Q: What does ML-DFT-r2SCAN give for TbZr4Si3Ni2Ge3 in #156?
A: The Drude plasma energy ħΩ_p is 2.4 eV.

Task: estimate the ML-r2SCAN+rVV10 with HSE06 band edges result for orthorhombic LaAsTe(101) with a C15 YPt2(110) overlayer (remark: this method failed a lab check).
Answer: ΦBn 0.1 eV